Estimated by a model fitted to DFT

crystal & theory & remark & result \\
\hline
YbIn(110) (Pm$\bar{3}$m)/CaO(100) (Fm$\bar{3}$m) interface & ML-estimated r2SCAN+rVV10 & this method failed a lab check: work of separation & work of separation per unit area 0.8 J/m2 \\
P63/mmc Ti2GaN(10-10) on I-42m Cu2CdSnTe4(101) & ML-estimated r2SCAN+rVV10 & this method failed a lab check: work of separation & work of separation per unit area 1.49 J/m2 \\
RuAl$_2$(001) (Fddd)/BN(0001) (P6$_3$/mmc) interface & ML-estimated r2SCAN+rVV10 & - & work of separation per unit area 0.41 J/m2 \\
Li(100) (Im$\bar{3}$m)/RbO(011) (Immm) interface & ML-estimated r2SCAN+rVV10 & this method failed a lab check: work of separation & work of separation per unit area 0.44 J/m2 \\
NiSi(001) (Pnma)/Pt(100) (Fm$\bar{3}$m) interface & ML-estimated r2SCAN+rVV10 & - & work of separation per unit area 4.86 J/m2 \\
Sc$_2$Se$_3$(001) (Fddd)/Rb$_2$Se(110) (Fm$\bar{3}$m) interface & ML-estimated r2SCAN+rVV10 & - & work of separation per unit area 0.68 J/m2 \\
Ta$_2$Ni(101) (I4/mcm)/PtGe$_2$(010) (Pnnm) interface & ML-estimated r2SCAN+rVV10 & - & work of separation per unit area 4.01 J/m2 \\
Ac(111) (Fm$\bar{3}$m)/TiSi(001) (Pnma) interface & ML-estimated r2SCAN+rVV10 & - & work of separation per unit area 2.12 J/m2 \\
CaSnO$_3$(10$\bar{1}$4) (R$\bar{3}$)/Bi$_2$GeO$_5$(110) (Cmc2$_1$) interface & ML-estimated r2SCAN+rVV10 & - & work of separation per unit area 1.41 J/m2 \\
Bi$_4$Se$_3$(0001) (R$\bar{3}$m)/ZnS(0001)A (P6$_3$mc) [4H polytype] interface & ML-estimated r2SCAN+rVV10 & this method failed a lab check: work of separation & work of separation per unit area 0.84 J/m2 \\
Pnma SrGd2O4(100) on R-3m BaSiF6(11-20) & ML-estimated r2SCAN+rVV10 & - & work of separation per unit area 0.36 J/m2 \\
Ba$_3$In$_2$O$_6$(001) (I4/mmm)/Sr$_3$P$_4$(100) (Fdd2) interface & ML-estimated r2SCAN+rVV10 & - & work of separation per unit area 0.58 J/m2 \\
BaSiN$_2$(010) (Cmce)/BiFeO$_3$(11$\bar{2}$0) (R3c) interface & ML-estimated r2SCAN+rVV10 & - & work of separation per unit area 0.75 J/m2 \\
NiSi$_2$(111) (Fm$\bar{3}$m)/PbCl$_2$(001) (Pnma) interface & ML-estimated r2SCAN+rVV10 & this method failed a lab check: work of separation & work of separation per unit area 0.48 J/m2 \\
Sr$_2$TiO$_4$(001) (I4/mmm)/ThO$_2$(110) (Fm$\bar{3}$m) interface & ML-estimated r2SCAN+rVV10 & - & work of separation per unit area 1.59 J/m2 \\
P4/mmm TaRu(110) on Fm-3m Ir2P(110) & ML-estimated r2SCAN+rVV10 & - & work of separation per unit area 5.13 J/m2 \\
C2/m Hf2Te(100) on I4/mcm Mo2B(101) & ML-estimated r2SCAN+rVV10 & - & work of separation per unit area 2.86 J/m2 \\
NbGe$_2$(10$\bar{1}$1) (P6$_2$22)/Ru(0001) (P6$_3$/mmc) interface & ML-estimated r2SCAN+rVV10 & - & work of separation per unit area 3.86 J/m2 \\
P4/nmm InBi(102) on Pmmn Cu3Al(100) & ML-estimated r2SCAN+rVV10 & - & work of separation per unit area 1.16 J/m2 \\
R-3m PdCoO2(0001) on I4/mmm TiH2(112) & ML-estimated r2SCAN+rVV10 & - & work of separation per unit area 4.2 J/m2 \\
CuPd(110)–Si-terminated W$_5$Si$_3$(110) interface & ML-estimated r2SCAN+rVV10 & this method has passed no lab check, and failed one on pairs that react & interface separation energy 3.57 J/m2 \\
NdPt$_2$(100) (Fd$\bar{3}$m)/TbHg(100) (Pm$\bar{3}$m) interface & ML-estimated r2SCAN+rVV10 & - & work of separation per unit area 3.75 J/m2 \\
PdCu$_3$(111) (Pm$\bar{3}$m)/Ti$_2$AlN(0001) (P6$_3$/mmc) interface & ML-estimated r2SCAN+rVV10 & - & work of separation per unit area 4.53 J/m2 \\
Cd(0001) on ZnO(10−10) (wurtzite structure) & ML-estimated r2SCAN+rVV10 & this method failed a lab check: a work of adhesion's change between two substrates & interface separation energy 0.88 J/m2 \\
CoGe(001) (C2/m)/AlTi$_4$N$_3$(0001) (P6$_3$/mmc) interface & ML-estimated r2SCAN+rVV10 & - & work of separation per unit area 4.59 J/m2 \\
P42/mnm MoO2(100) on Fm-3m Cu(110) & ML-estimated r2SCAN+rVV10 & - & work of separation per unit area 1.2 J/m2 \\
P-62m Pd2Si(10-10) on R-3m Bi2Se3(0001) & ML-estimated r2SCAN+rVV10 & this method failed a lab check: work of separation & work of separation per unit area 0.82 J/m2 \\
Fm-3m ScB12(111) on Pnma MoO3(100) & ML-estimated r2SCAN+rVV10 & this method failed a lab check: work of separation & work of separation per unit area 1.87 J/m2 \\
Tm$_2$O$_3$(110) (Ia$\bar{3}$)/BN(110) (F$\bar{4}$3m) interface & ML-estimated r2SCAN+rVV10 & - & work of separation per unit area 1.9 J/m2 \\
Na$_2$PtO$_2$(010) (Immm)/HgI$_2$(001) (P4$_2$/nmc) interface & ML-estimated r2SCAN+rVV10 & - & work of separation per unit area 0.51 J/m2 \\
Y(0001)–ThO$_2$(111) interface & ML-estimated r2SCAN+rVV10 & this method failed a lab check: a work of adhesion's change between two substrates & interface separation energy 1.37 J/m2 \\
PdTe(10$\bar{1}$0) (P6$_3$/mmc)/SrCN$_2$(11$\bar{2}$0) (R$\bar{3}$m) interface & ML-estimated r2SCAN+rVV10 & this method failed a lab check: work of separation & work of separation per unit area 0.46 J/m2 \\